Al0.8125Ga0.1875As0.9375P0.0625/In0.4375Ga0.5625As0.75Sb0.25 heterostructure, pseudomorphic on GaAs(110); ML-HSE06+SOC (remark: this method failed a lab check); hole barrier from the first layer into the second: -1.1 eV
orthorhombic Zn4Fe5Cu5PtAu (Amm2, No. 38); ML-r2SCAN; shear modulus: 48 GPa
cubic Ta3Cu2Ir (P4132, No. 213); ML-r2SCAN; formation energy: -0.2 eV/atom
tetragonal AgGa2AsS2 (I-4m2, No. 119); ML-r2SCAN; predicted band gap: 0.7 eV
trigonal BaPdTeO6 (P312, No. 149); ML-r2SCAN; static dielectric constant: 10
C13H17NO2Se (P-1); ML-r2SCAN+rVV10; bulk modulus: 12 GPa
rhombohedral ZrPd3Ga (R-3m, No. 166); ML-r2SCAN; shear modulus: 48 GPa
rhombohedral ordered In0.75Ga0.25Te0.25Se0.75 (R3m, No. 160); ML-r2SCAN+rVV10; predicted band gap: 0.8 eV
NaKO (I4/mmm), (101) surface, from the bulk band edges; ML-r2SCAN; ionization potential: 2.2 eV
tetragonal Nb6MoIrW3 (P4/nmm, No. 129); ML-r2SCAN; shear modulus: 95 GPa
(011) monoclinic ordered Ba2AuAs0.5P0.5 surface (P2/m, No. 10); ML-RPBE; adsorption energy of OH by RPBE: -0.8 eV
tetragonal lithium chlorite (P42/ncm, No. 138); ML-r2SCAN+rVV10; predicted band gap: 3.1 eV